Machine-learning estimates, not calculations

crystal	functional	remark	result
3C-Ag (110)/cubic Na2S (111)	ML-predicted r²SCAN+rVV10	this method failed a lab check: work of separation	ideal work of separation (W_sep) 0.72 J/m2
cubic Laves phase YRh2 (100)/tetragonal Ba2PbO4 (001)	ML-predicted r²SCAN+rVV10	this method failed a lab check: work of separation	ideal work of separation (W_sep) 1.73 J/m2
monoclinic Pt3Si (10-1)/cubic AlP (100)	ML-predicted r²SCAN+rVV10	this method failed a lab check: work of separation	ideal work of separation (W_sep) 2.23 J/m2
rhombohedral RbLuSe2 (10-11)/monoclinic Ba3P14 (010)	ML-predicted r²SCAN+rVV10	-	ideal work of separation (W_sep) 0.39 J/m2
Pm-3m Cu3Au(111) on P-421m BaTe3(100)	ML-predicted r²SCAN+rVV10	this method failed a lab check: work of separation	ideal work of separation (W_sep) 1.31 J/m2
hexagonal WN (10-10)/face-centered cubic Pb (100)	ML-predicted r²SCAN+rVV10	-	ideal work of separation (W_sep) 0.68 J/m2
orthorhombic MoO3 (100)/orthorhombic CaTiO3 (010)	ML-predicted r²SCAN+rVV10	-	ideal work of separation (W_sep) 0.79 J/m2
Ir(001) on W2C(101) (ζ-Fe2N structure)	ML-predicted r²SCAN+rVV10	this method has passed no lab check, and failed one on pairs that react	separation work 5.38 J/m2